About these data: all values are estimated by a machine-learned model of the named method and are neither calculated nor measured. Some random noise has been added.

The surrogate HSE06 hybrid DFT functional places the binding energy of the complex (neutral defects, > 0 is attractive) for a defect pair of a Cr-on-In substitution and an As-on-O substitution in bixbyite diindium trioxide (Ia-3) at -0.1 eV.
Method: surrogate HSE06 hybrid DFT; property: pairing energy (positive if bound) for neutral defects; structure: a complex of Mn at the Si position and a W interstitial defect in sinoite (Si₂N₂O); value: 6.03 eV.
When the Li-H pair (Li(i)–H(i)) in A-La2O3 is treated with surrogate HSE06 hybrid DFT, the binding energy for neutral pair from neutral constituents (positive = bound) is 1.4 eV.
Based on surrogate HSE06 hybrid DFT, the pairing energy (positive if bound) for neutral defects for a Co interstitial defect next to a Pt interstitial defect in cassiterite (SnO₂) is estimated at 0.9 eV.
Checked the surrogate HSE06 hybrid DFT pair binding energy (energy released on pairing) for neutral defects for interstitial Hf next to interstitial Mo in alpha-SnO (P4/nmm) and got 0.7 eV.
The binding energy (positive if they attract) (between neutral defects) that surrogate HSE06 hybrid DFT assigns to Zn-site B next to the S vacancy in zinc-blende ZnS (F-43m) is 1.1 eV.
Next is the Co_{i}-Bi_{N} complex in h-BN (P63/mmc), where surrogate HSE06 hybrid DFT puts the binding energy of the complex for neutral defects (positive = bound) at about 1.6 eV.
The surrogate HSE06 hybrid DFT number for the association energy for neutral pair from neutral constituents (energy released on pairing) of a Nb atom occupying a Sc lattice site neighboring Mo at an interstitial site in C-type scandium(III) oxide is 0.1 eV.
The surrogate HSE06 hybrid DFT data give the complex binding energy for neutral defects (positive means attraction) for a vacancy of O next to Y on Si's site in Si2N2O (Cmc21) as 3.6 eV.
Method: surrogate HSE06 hybrid DFT; property: binding energy E<sub>b</sub> for neutral pair from neutral constituents (> 0 is attractive); structure: the ruthenium–tantalum complex (Ru<sub>i</sub>–Ta<sub>i</sub>) in cubic ZnS; value: 3.1 eV.
In surrogate HSE06 hybrid DFT, the complex binding energy for neutral pair from neutral constituents (positive means attraction) associated with Ag on B's site next to Ge on B's site in h-BN (P63/mmc) is 4.4 eV.
The surrogate HSE06 hybrid DFT functional places the binding energy (positive if they attract) (between neutral defects) for the ruthenium-lanthanum pair (Ru_{Ga}–La_{Ga}) in zincblende gallium antimonide (F-43m, no. 216) at 0.93 eV.
The surrogate HSE06 hybrid DFT data give the pairing energy (neutral pair from neutral constituents, positive means attraction) for Li on Zn's site next to interstitial F in ZnTe (F-43m) as 0.81 eV.
We consider Be on Ti's site next to interstitial Al in rutile TiO2 (P42/mnm), for which the surrogate HSE06 hybrid DFT binding energy (positive if they attract) (between neutral defects) is 5.4 eV.
Turning to F on N's site next to interstitial B in wurtzite GaN (P63mc), the surrogate HSE06 hybrid DFT pair binding energy (> 0 is attractive) for neutral defects amounts to 0.5 eV.
Note on the Mo-Mg pair (Mo_i–Mg_Cd) in CdTe: pair binding energy for neutral defects (isolated defects minus complex) with surrogate HSE06 hybrid DFT is 0.77 eV.
The value we adopt for the surrogate HSE06 hybrid DFT E_bind (> 0 is attractive) for neutral defects of Bi on O's site next to interstitial Sc in bixbyite In2O3 (Ia-3) is 0.99 eV.
System: a Sb_Se-Zr_i pair in zinc blende ZnSe; functional: surrogate HSE06 hybrid DFT; binding energy (positive if they attract) (between neutral defects): about 3.1 eV.
